Estimated by a model fitted to DFT

Ti2GaN(10-10)/Nb3B4(001) was studied in ML-r²SCAN+rVV10, where its interface separation energy equals 3.6 J/m2.
Within ML-r²SCAN+rVV10, Ba(110) on a trigonal boria-type B2O3(01−11) substrate (remark: this method failed a lab check: a work of adhesion's change between two substrates) is found to have a work of interfacial separation per unit area of 0.74 J/m2.
Within ML-r²SCAN+rVV10, Y3Ge5(001)/cubic CdS(110) (remark: this method failed a lab check: work of separation) is found to have an interface separation energy of 0.75 J/m2.
Within ML-r²SCAN+rVV10, P63/mmc Ta2AlC(0001) on Pm-3m LaZn(111) is found to have an interface separation energy of 3.22 J/m2.
Within ML-r²SCAN+rVV10, Nb2C(100)/CsAgO(110) (remark: this method failed a lab check: work of separation) is found to have an interface separation energy of 2.25 J/m2.
Fm-3m SrF2(111) on P-3m1 La2O2S(0001) was studied in ML-r²SCAN+rVV10, where its interface separation energy equals 1.27 J/m2.
SmRh(111)/PdTe2(0001) was studied in ML-r²SCAN+rVV10, where its interface separation energy equals 2.26 J/m2.
Cu2CdSnTe4(101)/Bi2O2Te(101) was studied in ML-r²SCAN+rVV10, where its interface separation energy equals 0.47 J/m2.
Mo5Si3(110)/Pt(110) was studied in ML-r²SCAN+rVV10, where its interface separation energy equals 5.1 J/m2.
ScAuSn(100)/SrTe(100) was studied in ML-r²SCAN+rVV10, where its interface separation energy equals 1.2 J/m2.
Within ML-r²SCAN+rVV10, Ac(111)/CoSi(111) is found to have an interface separation energy of 2.94 J/m2.
Pm-3m YMg(100) on F-43m ZnSe(110) was studied in ML-r²SCAN+rVV10 (remark: this method failed a lab check: work of separation), where its interface separation energy equals 2.03 J/m2.
Ni(110)/CaO(100) was studied in ML-r²SCAN+rVV10 (remark: this method failed a lab check: work of separation), where its interface separation energy equals 1.01 J/m2.
Ti5Si3(10-11)/TaS2(0001) was studied in ML-r²SCAN+rVV10, where its interface separation energy equals 2.58 J/m2.
Within ML-r²SCAN+rVV10, HfMo2(100)/Ta3N5(110) (remark: this method failed a lab check: work of separation) is found to have an interface separation energy of 3.74 J/m2.
Within ML-r²SCAN+rVV10, P6222 NbSi2(10-10) on Pm-3m AuZn(100) is found to have an interface separation energy of 2.71 J/m2.